yttrium gallium oxide YGaO3 [No. 161], for T = 300 K; ML-DFT (r2SCAN); lattice thermal conductivity along [001] 6.1 W/m-K
cesium yttrium tin fluoride CsYSnF6 [No. 149]; ML-r2SCAN+rVV10 shifted to the HSE06 gap; ordinary index n_o at 589 nm (E ⊥ c) 1.58